| Crystal | Symmetry | Case | Functional | Remark | Transition level below conduction band (0/-1) [eV] |
|---|---|---|---|---|---|
| monoclinic AsCd2P3Si2 | C2, monoclinic | Nb_Si | ML-HSE06 | further charges may be stable | 0.39 |
| monoclinic divanadium pentoxide | Cc, monoclinic | Si_V | ML-HSE06 | further charges may be stable | 2.23 |